Surrogate-model predictions

Calculations on Be on the Al site next to Cd in place of one Al atom in alpha-Al2O3 (R-3c) with estimated HSE06 (remark: shallow levels aren't counted) yield a transition level below conduction band (+2/+1) of 7.96 eV.
Calculations on a complex of a missing Hf atom and an O atom at an interstitial site in o-HfO2 (Pca21) with ML-HSE06 (remark: shallow levels aren't counted) yield a -4/-6 level below the conduction band minimum of 2.98 eV.
Calculations on the C_N-Zn_Al pair in w-AlN with ML-HSE06 (remark: shallow levels aren't counted) yield a +3/+2 level below the conduction band minimum of 4.65 eV.
Calculations on the 1NN complex of Re occupying one Mo site with F occupying one S site in bulk 2H-MoS2 with estimated HSE06 (remark: shallow levels aren't counted) yield a +1/0 transition level relative to the CBM (downward) of 0.91 eV.
Calculations on Na on Ga's site next to interstitial Fe in wurtzite GaN with ML-HSE06 (remark: shallow levels aren't counted) yield an energy of the 0/-1 transition below the conduction band bottom of 1.29 eV.